| crystal | symmetry | case | functional | remark | result |
|---|---|---|---|---|---|
| C26H32N4NiO4P2S4 | P-1 | - | ML-r²SCAN+rVV10 | - | elastic shear modulus 5.5 GPa |
| Sr3Pt8Au | R3m | (10-14) surface | ML-r²SCAN | - | work function Φ 3.62 eV |
| crystalline ReCa/amorphous ZrO2 | - | - | ML-r²SCAN | a learned potential made the glass; this method failed a lab check | EWF 3.50 eV |
| melt-quenched amorphous Te0.75Hf0.21Si0.04 | - | - | ML-r²SCAN with HSE06's shift | a learned potential made the glass; this method failed a lab check | estimated Tauc gap energy ET 1.03 eV |
| amorphous Y0.8Pr0.2O1.5 on top of single-layer WSe2 | - | - | ML-r²SCAN with hybrid band edges | a learned potential made the glass; this method failed a lab check; 4f levels left out | conduction band offset (Y0.8Pr0.2O1.5 relative to WSe2) 2.76 eV |
| ScAlTeO6 | P-31c | point defect v_O | ML-DD-RSH-CAM | further charges may be stable | charge-state transition level (0/+) referenced to the VBM 3.40 eV |
| Pd (001)–MgWO4 (−111) interface | - | - | ML-r²SCAN+rVV10 with HSE06 band edges | - | Ec − EF at the interface 1.28 eV |
| C18H33N3O5 | P1 | - | ML-r²SCAN | - | ε_inf 2.36 |